Learned estimates of DFT results for known or invented materials.

[ML-r2SCAN] S in the Ta matrix (T = 600 K): free energy of segregation to grain boundaries = -2.33 eV
[ML-r²SCAN+rVV10 with HSE06 band edges] Fm-3m NaH(100) on top of P2_1/c Bi2O3(010): valence offset (film less substrate) = 0.29 eV
[ML-r2SCAN] Sr2CoTeO6 [R-3], (01-12) surface: ionization energy = 3.96 eV
[ML-r²SCAN+rVV10] amorphous TiO2-ZnO-SnO2 (molar ratio 48:41:11) (remark: a learned potential made the glass): density = 4.93 g/cm³